Estimated by a model fitted to DFT

Within ML-predicted HSE06, the +1 state of Au(i) in orthorhombic YF3 is found to have a migration enthalpy of 1.14 eV.

Vanadium migration by the interstitial mechanism in WS2 [P63/mmc] (bulk 2H, charge +2) was studied in estimated r²SCAN, where its migration barrier equals 1.5 eV.

Within estimated r2SCAN, C on interstitial sites with charge +2 in wurtzite BeO is found to have a diffusion barrier of 1.72 eV.

Within ML-estimated r2SCAN, the +2 state of Cd_Si–V_Si pair in SiC (3C) is found to have a long-range migration barrier of 5.12 eV.

Within estimated HSE06, interstitial B, q = +1 in cuprite Cu2O is found to have a migration barrier of 1.09 eV.

The interstitial Mn atom carrying total charge +2 in Si [Fd-3m] (diamond-cubic) was studied in ML-r2SCAN, where its rate-limiting migration barrier equals 0.76 eV.

Within ML-estimated r2SCAN, the Ni_Si-V_Si pair in fluorite-type CoSi2 is found to have a kinetic barrier to long-range diffusion of 1.76 eV.

Y_Cd–V_Cd pair with charge -1 in zinc-blende CdTe was studied in ML-estimated r2SCAN, where its migration barrier equals 1.56 eV.

The +1 state of interstitially diffusing Bi in SnO2 (rutile) was studied in estimated r2SCAN, where its migration enthalpy equals 0.97 eV.

As_int(+1) in ZnTe [F-43m] (zinc-blende) was studied in ML-r2SCAN, where its long-range migration barrier equals 0.45 eV.

Hydrogen migration by the interstitial mechanism in SiO2 [P3221] (α-quartz, charge -1) was studied in surrogate HSE06, where its activation energy for migration equals 0.74 eV.

Within ML-estimated r2SCAN, migration of interstitial Mn in Sc2O3 [Ia-3] (bixbyite, charge 0) is found to have a kinetic barrier to long-range diffusion of 0.81 eV.

Within ML-predicted r2SCAN, the 0 state of Cr atom at an interstitial site in diamond is found to have a rate-limiting migration barrier of 2.31 eV.

Within ML-r2SCAN, Re(W) diffusing via V(W) in W (bcc) is found to have a migration barrier of 2.05 eV.

Fe interstitial in the +2 charge state in WSe2 (bulk 2H) was studied in ML-estimated r2SCAN, where its hopping barrier for long-range diffusion equals 1.09 eV.

F_i in charge state +1 in Ge [Fd-3m] (diamond-cubic) was studied in ML-predicted r2SCAN, where its migration barrier equals 1.26 eV.

Within estimated r2SCAN, Ar(i) with charge 0 in AlN [P63mc] (wurtzite) is found to have a kinetic barrier to long-range diffusion of 0.98 eV.

Fe_Ga with a neighbouring V_Ga, q = -2 in wurtzite GaN was studied in ML-r2SCAN, where its energy barrier for diffusion (excluding formation) equals 2.18 eV.

Within ML-predicted HSE06, Ta migration by the interstitial mechanism in GaAs [F-43m] (zinc-blende, charge +1) is found to have an activation energy for migration of 1.62 eV.

Within ML-HSE06, Cl in interstitial configuration carrying total charge +3 in ZrO2 [P21/c] (monoclinic) is found to have a migration barrier of 2.48 eV.

Within estimated r2SCAN, the +2 state of Si on interstitial sites in ZnS [F-43m] (zinc-blende) is found to have a migration enthalpy of 0.89 eV.

Within estimated HSE06, the interstitial Bi atom in the +3 charge state in YOF (rhombohedral) is found to have a rate-limiting migration barrier of 2.19 eV.

Within ML-predicted HSE06, diffusing Be interstitials in charge state +2 in BAs [F-43m] (zinc-blende) is found to have a diffusion barrier of 1.07 eV.

Within estimated r2SCAN, interstitially diffusing S carrying total charge 0 in fluorite CaF2 is found to have a migration barrier of 0.62 eV.

The 0 state of mobile interstitial C in orthorhombic Si2N2O was studied in ML-predicted HSE06, where its hopping barrier for long-range diffusion equals 2.02 eV.

Within ML-estimated r2SCAN, diffusing Co interstitials, q = +2 in Al2O3 [R-3c] (corundum) is found to have an energy barrier for diffusion (excluding formation) of 3.22 eV.

Within ML-predicted r2SCAN, the 0 state of interstitially diffusing Ru in TiO2 [I41/amd] (anatase) is found to have a migration energy of 1.36 eV.

Mn interstitial with charge +3 in zinc-blende InP was studied in ML-predicted r2SCAN, where its migration enthalpy equals 1.17 eV.

Within ML-predicted r2SCAN, mobile interstitial N with charge +1 in zinc-blende GaSb is found to have a kinetic barrier to long-range diffusion of 0.75 eV.

Vanadium hopping between interstitial positions in β-trisilicon tetranitride (+1 charge state) was studied in ML-HSE06 hybrid DFT, where its migration barrier equals 0.64 eV.

Within ML-predicted r2SCAN, mobile interstitial Pd in the +1 charge state in HfSiO4 (zircon-type) is found to have a hopping barrier for long-range diffusion of 0.35 eV.

P on interstitial sites carrying total charge -1 in In2O3 [Ia-3] (bixbyite) was studied in surrogate r2SCAN, where its diffusion barrier equals 1.65 eV.